Estimates, from a fitted model

Columns: ML-estimated formation enthalpy per atom [eV per atom]; ML-estimated bulk modulus B [gigapascals]
Pt₂Pd₂Ce₃Al₆: -0.95 104
Re₀.₂₇Ir₀.₇₃: -0.19 362
CaHN: -0.86 52
cubic Ga₄Cl₃ (Ia3̄d): -0.80 21.0
FeAs₃: -0.21 116
Cu₀.₇₈₂Ni₀.₁₃₈Co₂.₀₇S₄: -0.51 116
BiS₀.₇₂O₀.₂₈I: -0.54 26.9
Ni2Cl2O: -1.07 41.0
YI₃O₉: -1.05 45.6
CeOF: -4.15 116
GeH3I: -0.05 8.1
ScW: 0.03 132
SnMnPbS₄: -0.65 41.8
Lu₂TeO₂: -3.15 93
Pd₂Sc: -0.84 147
orthorhombic Bi₂Os (Pnnm): 0.20 95
Bi₀.₈₉Sb₀.₁₁: 0.00 34.2
BiFeAs: -0.06 80
Br9CsIn2Sn: -1.15 11.2
Pt₂MnSe₄: -0.46 63
Er₂EuH₈: -0.65 66
LaO (lanthanum monoxide): -3.13 129
Ru₂Os₆Al₁₀SmSr₃: -0.46 124
ErTeBr: -1.77 25.1